{"formula": "junction between In0.125Al0.6875Ga0.1875P and Al0.5In0.5P on a (001) GaAs substrate", "xc": "ML-HSE06 + spin-orbit coupling", "remark": "this method failed a lab check", "valence band step from In0.5Al0.5P to In0.125Al0.6875Ga0.1875P [eV]": 0.03}
{"formula": "GaAs/AlAs0.8125Sb0.1875 on GaSb(001)", "xc": "ML-HSE06 + spin-orbit coupling", "remark": "this method failed a lab check", "valence band step from AlAs0.8125Sb0.1875 to GaAs [eV]": 0.40}
{"formula": "junction between AlSb and Al0.8125In0.1875As on a (001) InAs0.3125Sb0.6875 substrate", "xc": "ML-HSE06 + spin-orbit coupling", "remark": "this method failed a lab check", "valence band step from In0.1875Al0.8125As to AlSb [eV]": 0.15}
{"formula": "junction between In0.25Al0.375Ga0.375As and Ga0.625Al0.375P on a (110) InP substrate", "xc": "ML-HSE06 + spin-orbit coupling", "remark": "this method failed a lab check", "valence band step from Al0.375Ga0.625P to In0.25Al0.375Ga0.375As [eV]": 0.18}
{"formula": "junction between GaN and In0.3125Al0.25Ga0.4375N on a (10−10) Al0.5Ga0.5N substrate", "xc": "ML-HSE06 + spin-orbit coupling", "remark": "this method failed a lab check", "valence band step from In0.3125Al0.25Ga0.4375N to GaN [eV]": -0.16}
{"formula": "junction between Cd0.8125Zn0.1875Te and Hg0.375Cd0.625Se0.5625Te0.4375 on a (001) Zn0.125Cd0.875Te substrate", "xc": "ML-HSE06 + spin-orbit coupling", "remark": "this method failed a lab check", "valence band step from Hg0.375Cd0.625Se0.5625Te0.4375 to Zn0.1875Cd0.8125Te [eV]": 0.02}
{"formula": "In0.3125Ga0.6875As0.75Sb0.25/In0.3125Al0.125Ga0.5625Sb on GaAs(001)", "xc": "ML-HSE06 + spin-orbit coupling", "remark": "this method failed a lab check", "valence band step from In0.3125Al0.125Ga0.5625Sb to In0.3125Ga0.6875As0.75Sb0.25 [eV]": -0.68}
{"formula": "junction between Zn0.75Cd0.25O and Zn0.625Mg0.375O on a (10−10) ZnO substrate", "xc": "ML-HSE06 + spin-orbit coupling", "remark": "this method failed a lab check", "valence band step from Mg0.375Zn0.625O to Cd0.25Zn0.75O [eV]": 0.40}
{"formula": "junction between Ga0.25Al0.75N and Ga0.125Al0.875Sb on a (0001) Al0.625Ga0.375N substrate", "xc": "ML-HSE06 + spin-orbit coupling", "remark": "this method failed a lab check", "valence band step from Al0.875Ga0.125Sb to Al0.75Ga0.25N [eV]": -2.25}
{"formula": "junction between InP and Ge0.875Si0.125 on a (110) In0.125Ga0.875As substrate", "xc": "ML-HSE06 + spin-orbit coupling", "remark": "this method failed a lab check", "valence band step from Si0.125Ge0.875 to InP [eV]": -0.78}
{"formula": "junction between Ga0.75Al0.25As and In0.625Al0.25Ga0.125P on a (001) GaAs substrate", "xc": "ML-HSE06 + spin-orbit coupling", "remark": "this method failed a lab check", "valence band step from In0.625Al0.25Ga0.125P to Al0.25Ga0.75As [eV]": 0.43}
{"formula": "junction between Ge0.8125Si0.1875 and Sn0.03125Si0.96875 on a (110) Si substrate", "xc": "ML-HSE06 + spin-orbit coupling", "remark": "this method failed a lab check", "valence band step from Si0.96875Sn0.03125 to Si0.1875Ge0.8125 [eV]": 0.74}